Surrogate-model predictions for real and hypothetical materials.

With ML-r²SCAN+U, we obtain for the Ca_Ni + Ni_Ca antisite pair in Ni3Ca5O20 (No. 1) (charge: 0) an E_f (close antisite pair) of 2.0 eV.
With ML-r²SCAN with HSE06 band edges, we obtain for GaN(0001) contacted by Ta2AlC (remark: this method failed a lab check) an n-type Schottky barrier of 0.8 eV.
With ML-r²SCAN+rVV10 with HSE06 band edges, we obtain for cubic SrF2(110) grown on cubic SrN2O6(110) a valence band lineup (SrF2 measured from SrN2O6) of -0.8 eV.
Calculations on the CuSc4S2(023) surface (No. 63) with ML-r2SCAN meta-GGA yield a work function of 3.2 eV.
With ML-r2SCAN meta-GGA, we obtain for melt-quenched amorphous In2O3–WO3–GeO2 (65.3 mol% In2O3, 26.4 mol% WO3, 8.3 mol% GeO2) (remark: a learned potential made the glass) a low-frequency dielectric constant of 17.
Calculations on a 4H-SiC channel with an a-Sr0.6Ta0.4O1.6 dielectric with ML-r²SCAN with hybrid band edges (remark: a learned potential made the glass; this method failed a lab check) yield a conduction band lineup (Sr0.6Ta0.4O1.6 measured from 4H-SiC) of 0.0 eV.
Calculations on ZnCo2Dy2 (No. 71) with ML-r2SCAN meta-GGA yield a bulk resistivity at room temperature of 47 μΩ·cm.
Calculations on LiLa2K7Te (No. 187) with ML-r2SCAN meta-GGA yield a bulk modulus B_0 of 8 GPa.
With ML-r²SCAN+rVV10, we obtain for PrNaGe6Te11 (No. 18) a bulk modulus B_0 of 23 GPa.
Calculations on the a-Al2O3/ScZn interface with ML-r2SCAN meta-GGA (remark: a learned potential made the glass) yield an ideal work of separation with unrelaxed surfaces of 3.2 J m⁻².
Calculations on a vacancy on the As sublattice in SnSrAs2 (No. 15) (in the growth that favours it most) with ML-r²SCAN+rVV10 with HSE06 band edges (remark: further charges may be stable) yield a formation energy with the Fermi level at midgap of 1.2 eV.
Calculations on Ba2Al5BiPd12 (P-6) with ML-r2SCAN meta-GGA yield a Drude plasma energy ħΩ_p of 3.3 eV.
Calculations on the (0001) surface of AlSiTe (P-3m1) (from the bulk band edges) with ML-HSE06 hybrid DFT yield an ionization energy of 4.9 eV.
Calculations on CSe (No. 194) with ML-vdW-DF-cx yield an estimated band-gap energy of 0.0 eV.
Calculations on Sr3GeO (Imma) with ML-HSE06 hybrid DFT yield a high-frequency dielectric constant ε_∞ of 11.
Calculations on the BaSnO3–Pb0.5Ba0.5SnO3 heterointerface (substrate: SrTiO3(001)) with an ML model of a dielectric-dependent hybrid + SOC (remark: this method failed a lab check) yield a conduction band lineup (Ba0.5Pb0.5SnO3 measured from BaSnO3) of 0.2 eV.
Calculations on the (111) surface of Sc3InO (Pm-3m) with ML-r2SCAN meta-GGA yield a work function of 4.0 eV.
With ML-r²SCAN with HSE06's shift, we obtain for melt-quenched amorphous GeO2–Bi2O3–BaO (62 mol% GeO2, 26.6 mol% Bi2O3, 11.4 mol% BaO) (remark: a learned potential made the glass; this method failed a lab check) an estimated Tauc gap of 3.9 eV.
With ML-r2SCAN meta-GGA, we obtain for Y6Lu2Co3Si5Ni30 (Ibam) a formation energy per atom of -0.5 eV atom⁻¹.
Calculations on MnCu2GeTe2S2 (No. 5) (at 300 K) with ML-r2SCAN meta-GGA yield an isotopically pure κ_ph of 5 W/(m K).
Calculations on Bi7NdSe12 (No. 11) with ML-r²SCAN+rVV10 yield a shear modulus of elasticity of 18 GPa.
Calculations on (Sr,Ce)O_x-inserted amorphous SiO2/HfO2 at a cation dose of 10.9×10¹⁴ cm⁻² (50% Sr, 50% Ce) with ML-r2SCAN meta-GGA (remark: a learned potential made the glass; this method failed a lab check; the HfO2 is largely crystalline) yield a V_th shift of -0.73 V.
With ML-HSE06 hybrid DFT, we obtain for Ag3NaGe2S6 (No. 167) an estimated band-gap energy of 1.9 eV.
Calculations on ZnSe(110) contacted by NbAl3 with ML-r²SCAN with HSE06 band edges (remark: this method failed a lab check) yield an n-type Schottky barrier of 0.6 eV.